TbPdIn (P-62m) / ML-PBEsol / E_f -0.85 eV per atom
TiTaOs (Imma), (010) surface plane / ML-r2SCAN / work function Φ 4.16 eV
Hf3C2O (C2/m), (10-2) surface plane / ML-PBEsol / work function Φ 2.72 eV
InSc2N3 (Imm2) / ML-r²SCAN+rVV10 / shear modulus G 90 GPa
Ga13Sb8Te18As5 (C2/m) / ML-r²SCAN+rVV10 / mh* 0.57 mₑ
Dy2SbSe (Pmmn) / ML-r²SCAN, quasi-harmonic to first order / r²SCAN orientation-averaged coefficient of linear thermal expansion at 300 K 11.3 10⁻⁶/K
Cc Ga2Se3(010) on I-42d CuInS2(110) / ML-r²SCAN+rVV10 (remark: this method failed a lab check) / work of separation W_sep 1.17 J m-2
Sr3CoO5 (I4/mcm) / ML-r²SCAN+U / bulk elastic modulus 87 GPa
Sr9In7Si7Pt14 (R-3m), (01-18) surface plane / ML-r2SCAN / DFT-r2SCAN adsorption energy of atomic oxygen -1.65 eV
ZnInGaPbN4 (Pmn21), (100) surface plane / ML-r2SCAN / ionisation energy 5.35 eV
YWSc2N (P4/mmm) / ML-r2SCAN / estimated band-gap energy 0.00 eV
Mg–Si–Ta–O glass (26.7 at.% Mg, 12.1 at.% Si, 2.9 at.% Ta and 58.2 at.% O) / an ML model of a learned potential / dens. 3.38 g/cc
Sr5Pt2As2 (Cmce) / ML-r²SCAN+rVV10 / conduction-band effective mass 0.82 mₑ
AlPS4 (I-43m) / ML-r2SCAN / clamped-ion permittivity ε∞ computed with the r2SCAN functional 3.99
amorphous Si65Ta17Sr13Ti5 oxynitride with 23% N / ML-r2SCAN (remark: a learned potential made the glass) / energy of formation (E_form) -2.50 eV per atom
Sr8EuSn3Nb4O24 (Pm-3m), neutral O vacancy, O-rich / ML-r2SCAN / formation energy E_f 4.71 eV
CsBi3S5 (Pnma), interstitial Cs, in the growth that favours it most / ML-r²SCAN+rVV10 with HSE06 band edges (remark: further charges may be stable) / formation energy (EF = Eg/2) 2.14 eV
crystalline Mo3Ti on amorphous ZrO2 with 4.5 O/nm² between them / ML-r2SCAN (remark: a learned potential made the glass) / rigid work of separation 3.19 J m-2
In0.625Al0.375As0.5Sb0.5/AlP on CdTe(001) / ML-HSE06+SOC (remark: this method failed a lab check) / valence band step from the second layer to the first layer 0.41 eV
Ga–Ca–Sn–O glass (18.3 at.% Ga, 15.4 at.% Ca, 7.9 at.% Sn and 58.5 at.% O) / ML-r²SCAN+rVV10 (remark: a learned potential made the glass) / formation energy relative to the pure elements -2.36 eV per atom
Nb6Ta (C2/m) / ML-r2SCAN / bulk elastic modulus 177 GPa
Li2Ca2MgSn2Te6 (R3m), H interstitial / an ML model of the study of a defect (r²SCAN, against HSE06's band edges) (remark: further charges may be stable) / defect formation energy at mid-gap under the most favorable growth conditions 1.37 eV
NiYB glass (atomic ratio Ni:Y:B = 46:41:13) / ML-r2SCAN (remark: a learned potential made the glass) / dens. 5.99 g/cc
Ti–Ga–O–N glass (33.8 at.% Ti, 4.6 at.% Ga, 35.7 at.% O and 25.9 at.% N) / ML-r2SCAN (remark: a learned potential made the glass) / DC dielectric constant 33.4
amorphous BaO on a 1L-WSe2 substrate / ML-r²SCAN with hybrid band edges (remark: a learned potential made the glass; this method failed a lab check) / ΔEc (insulator relative to the semiconductor) 2.11 eV
CsSbBrF3 (P-1), interstitial Br / ML-r²SCAN with HSE06 band edges (remark: further charges may be stable) / (1+/0) CTL above the VBM 1.55 eV
Zn4P2BrCl (I-42m) / ML-r2SCAN / mh* 0.75 mₑ
Ti2Pt9Al (P4/mmm) / ML-r2SCAN / E_f -0.88 eV per atom
Rb2SbCoO5 (Pna21) / ML-r²SCAN+U / estimated band-gap energy 2.05 eV
InAlSb (25% In)/AlSb heterostructure on a (110) In0.375Ga0.625Sb substrate / ML-HSE06+SOC (remark: this method failed a lab check) / valence band step from the second layer to the first layer 0.08 eV
KSrB5O9 (P21/c) / ML-HSE06 / estimated band-gap energy 7.01 eV
Ba4GaTaO8 (P-1) / ML-r2SCAN / estimated band-gap energy 4.10 eV